The (211) surface of BaAg4Al4 in P42/nmc was studied in ML-r2SCAN, where its hydrogen adsorption energy calculated with the r²SCAN functional equals -0.4 eV.
Within ML-RPBE, the (001) surface of ZrNb2Mn3 in P4/mmm is found to have a RPBE adsorption energy of O of -2.4 eV.
The (111) surface of tetragonal MgH₃Al₂ in P4/mmm, #123 was studied in an ML model of the study of adsorption in HSE06 (starting from r2SCAN's structures), where its HSE06 adsorption energy of CO equals -0.5 eV.
The (001) surface of orthorhombic Nb₅B₆ in Cmmm, #65 was studied in an ML model of the study of adsorption in HSE06 (starting from r2SCAN's structures), where its HSE06-calculated oxygen adsorption energy ΔE_O equals -2.0 eV.
The (101) surface of orthorhombic Hf₄IrPt₃ in Pmm2, #25 was studied in ML-RPBE, where its RPBE adsorption energy of N equals -1.3 eV.
Within ML-r2SCAN, the (112) surface of tetragonal Zr₂CrGa₃Sn₂Rh₄ in P4/nmm, #129 is found to have a nitrogen adsorption energy calculated with the r²SCAN functional of -1.1 eV.
Within ML-RPBE, the (110) surface of Sc2Pt3Ni5 in Ibam is found to have a RPBE adsorption energy of H of -0.6 eV.
Within an ML model of the study of adsorption in HSE06+D4 (starting from r2SCAN's structures), the (112) surface of tetragonal Sc₅Sn₂As in I4/mcm, #140 is found to have an adsorption energy ΔE_Cl calculated with HSE06+D4 of -3.4 eV.